Estimates, from a fitted model

Columns: ML-estimated energy gap [electron volts]; ML-estimated volume per atom [Å³]; ML-estimated Debye temperature [K]
MgH<sub>8</sub>N<sub>2</sub>F<sub>4</sub> (Pnma, #62) 8.36 7.94 490
PB<sub>3</sub> 2.90 10.00 1052
Ba<sub>2</sub>HfTe<sub>1.6</sub>Se<sub>0.4</sub>S<sub>2</sub> 1.19 30.6 207
Rb<sub>2</sub>ZrCl<sub>4</sub>I<sub>0.8</sub>Br<sub>1.2</sub> 3.08 32.5 151
NaCu<sub>0.98</sub>K<sub>0.02</sub>ZrS<sub>3</sub> 1.52 19.60 280
Ba<sub>2.25</sub>Ca<sub>0.75</sub>LaNb<sub>3</sub>O<sub>12</sub> 3.95 14.27 399
Sn<sub>0.34</sub>Te<sub>0.35</sub>Pb<sub>0.65</sub>Se<sub>0.66</sub> 0.10 29.9 184
NdBN<sub>2</sub> 3.11 12.18 446
La<sub>4</sub>MgSb<sub>2</sub>S<sub>10</sub> 1.90 23.8 265
CsHf0.71Mo1.29O6 3.62 18.86 240
Zn0.77Cd0.23O (P63mc) 2.68 12.85 367
Nb<sub>0.05</sub>Ru<sub>0.95</sub>S<sub>1.96</sub> 1.39 14.77 529
La0.95Nd0.05Cd3P3 0.71 23.9 268
NaYTe3O8 3.83 16.03 276
Cs4CoI6 3.00 47.3 103
HgP4 0.81 20.9 249
KSbTe<sub>2</sub> 0.50 35.5 163
In<sub>0.2</sub>Ga<sub>0.8</sub>As<sub>0.3</sub>P<sub>0.7</sub> 2.01 22.0 370
Ba<sub>2</sub>Ca<sub>1.25</sub>Sr<sub>0.75</sub>B<sub>4</sub>O<sub>10</sub> 5.72 13.32 383
CuAs<sub>0.05</sub>CN<sub>0.95</sub>SI<sub>0.01</sub> 3.68 17.24 256
Ce<sub>5</sub>P<sub>2</sub>Se<sub>9</sub>Cl<sub>3</sub> (Pbcm, #57) 1.81 26.1 219
Cu<sub>2</sub>ZnSn<sub>0.4</sub>Ge<sub>0.6</sub>S<sub>4</sub> 1.84 19.24 330
AsOF 4.80 16.55 214
In<sub>0.8</sub>Ga<sub>0.43</sub>As<sub>0.2</sub>P<sub>0.57</sub> 0.88 23.7 254
CuAlLiF<sub>6</sub> 4.65 10.45 491
InO (indium(II) oxide) 1.75 17.51 274
Hg<sub>3</sub>Tl<sub>3</sub>LuRb<sub>4</sub>Se<sub>11</sub> 1.70 30.7 133
V<sub>2</sub>ScCsO<sub>7</sub> 2.92 16.77 346
SnMgNa<sub>2</sub>S<sub>4</sub> 2.85 23.0 270
SnH<sub>5</sub>CI<sub>2.01</sub>Br<sub>0.99</sub>N<sub>2</sub> 1.81 19.80 148
Zn<sub>0.28</sub>Cd<sub>0.72</sub>S 2.66 23.5 243
TmSH 2.56 14.86 369